Predictions of a model fitted to DFT (not first-principles results):

ML-r²SCAN+rVV10 with HSE06 band edges run on Ce(111) deposited on Sc2Si2O7(111) finished: electron barrier = 1.45 eV
ML-r²SCAN+rVV10 with HSE06 band edges run on Na(110) deposited on PbF2(111) finished: electron barrier = 1.06 eV
ML-r²SCAN+rVV10 with HSE06 band edges run on TiAl(101) deposited on SnO2(110) finished: electron barrier = -0.51 eV
ML-r²SCAN+rVV10 with HSE06 band edges run on Pt3Sn(111) deposited on polar orthorhombic hafnia-type HfO2(100) finished: electron barrier = 2.35 eV
ML-r²SCAN+rVV10 with HSE06 band edges run on Ir(001) on Si-ended La2SiO5(010) (X1 oxyorthosilicate structure) finished: electron barrier = 2.91 eV
ML-r²SCAN+rVV10 with HSE06 band edges run on Mo(110) deposited on YF3(001) finished: electron barrier = 3.73 eV
ML-r²SCAN+rVV10 with HSE06 band edges run on RuAl(110) on Li2O(111) (antifluorite structure) finished: electron barrier = 4.70 eV
ML-r²SCAN+rVV10 with HSE06 band edges run on Cd(0001) deposited on LaAlO3(10−10) finished: electron barrier = 1.48 eV
ML-r²SCAN+rVV10 with HSE06 band edges run on Li(110) on Y2Si2O7(110) (thortveitite structure) finished: electron barrier = 1.25 eV
ML-r²SCAN+rVV10 with HSE06 band edges run on Sb(0001) deposited on baddeleyite-type ZrO2(−111) finished: electron barrier = 1.68 eV
ML-r²SCAN+rVV10 with HSE06 band edges run on W(110) deposited on Bi2O3(010) finished: electron barrier = 1.04 eV
ML-r²SCAN+rVV10 with HSE06 band edges run on Tl(0001) on SrO(110) (rock salt structure) finished: electron barrier = 1.55 eV
ML-r²SCAN+rVV10 with HSE06 band edges run on Ru(0001) deposited on rutile-type TiO2(101) finished: electron barrier = 0.75 eV
ML-r²SCAN+rVV10 with HSE06 band edges run on Ir(111) on Si2N2O(110) (sinoite structure) finished: electron barrier = 4.56 eV
ML-r²SCAN+rVV10 with HSE06 band edges run on Rh(001) deposited on BaO-ended BaTiO3(001) finished: electron barrier = 1.50 eV
ML-r²SCAN+rVV10 with HSE06 band edges run on Os(0001) deposited on MgTiO3(10−14) finished: electron barrier = 1.38 eV
ML-r²SCAN+rVV10 with HSE06 band edges run on RuAl(110) deposited on BaO-ended BaTiO3(001) finished: electron barrier = 1.07 eV
ML-r²SCAN+rVV10 with HSE06 band edges run on Pt(111) on MgSiN2(100) (β-NaFeO2 structure) finished: electron barrier = 3.65 eV
ML-r²SCAN+rVV10 with HSE06 band edges run on Cd(0001) on Sr-ended SrHfO3(101) (orthorhombic perovskite structure) finished: electron barrier = 2.71 eV
ML-r²SCAN+rVV10 with HSE06 band edges run on Au(111) deposited on CaMoO4(112) finished: electron barrier = 1.39 eV
ML-r²SCAN+rVV10 with HSE06 band edges run on Re(0001) on Ca-ended CaTiO3(010) (orthorhombic perovskite structure) finished: electron barrier = 0.72 eV
ML-r²SCAN+rVV10 with HSE06 band edges run on Bi(0001) deposited on AlF3(01−12) finished: electron barrier = 1.71 eV
ML-r²SCAN+rVV10 with HSE06 band edges run on NiAl(110) deposited on LaScO3(100) finished: electron barrier = 2.21 eV
ML-r²SCAN+rVV10 with HSE06 band edges run on W(110) deposited on MgWO4(−111) finished: electron barrier = 0.84 eV
ML-r²SCAN+rVV10 with HSE06 band edges run on Ti(0001) on B2O3(01−11) (trigonal boria structure) finished: electron barrier = 3.19 eV
ML-r²SCAN+rVV10 with HSE06 band edges run on CuPd(110) deposited on Pb-ended PbTiO3(100) finished: electron barrier = 1.57 eV
ML-r²SCAN+rVV10 with HSE06 band edges run on TiN(001) deposited on CaCO3(10−14) finished: electron barrier = 2.23 eV
ML-r²SCAN+rVV10 with HSE06 band edges run on Pb(111) deposited on LaGaO3(120) finished: electron barrier = 2.10 eV
ML-r²SCAN+rVV10 with HSE06 band edges run on Ag(001) on NaTaO3(120) (orthorhombic perovskite structure) finished: electron barrier = 0.04 eV
ML-r²SCAN+rVV10 with HSE06 band edges run on Ce(001) deposited on Sc2Si2O7(110) finished: electron barrier = 1.22 eV
ML-r²SCAN+rVV10 with HSE06 band edges run on Os(0001) deposited on CaZrO3(001) finished: electron barrier = 2.06 eV
ML-r²SCAN+rVV10 with HSE06 band edges run on TiAl(101) on Ta2O5(100) (B-type pentoxide structure) finished: electron barrier = 0.71 eV